Estimated by a model fitted to DFT

[ML-predicted r²SCAN+rVV10] Pnma TiSi(110) on 4H SiC(10-10) (remark: this method failed a lab check: work of separation): W_sep = 2.68 J m-2
[ML-predicted r²SCAN+rVV10] I4/mmm Y2BiO2(103) on P63/mmc AuSn(10-10): W_sep = 0.88 J m-2
[ML-predicted r²SCAN+rVV10] Nb(110)/Li₂O(110) interface (remark: this method failed a lab check: a work of adhesion's change between two substrates): W_sep = 1.71 J m-2
[ML-predicted r²SCAN+rVV10] I4/m Ti5Te4(100) on Fm-3m YB12(110): W_sep = 1.27 J m-2